ML estimates for real and hypothetical materials (not first-principles results):

Ca2InIrO6 [P21/c] by ML-r2SCAN -> Poisson's ratio 0.321
CaLaAsTe [R3m] by ML-r2SCAN+rVV10 -> Poisson's ratio 0.242